Machine-learning estimates, not calculations

crystal, functional, remark, work of separation [J m-2]
P63/mmc Be(10-10) on C2/m Al2O3(100), surrogate r2SCAN+rVV10, this method failed a lab check: work of separation, 0.51
cubic HoTl (100)/pyrite-type PdAs2 (100), surrogate r2SCAN+rVV10, -, 2.93
RuAl (110) deposited on Ta-terminated TaN (10−12) (tungsten carbide structure), surrogate r2SCAN+rVV10, "this method has passed no lab check, and failed one on pairs that react", 4.17
orthorhombic GeF2 (011)/cubic AlSb (110), surrogate r2SCAN+rVV10, -, 0.42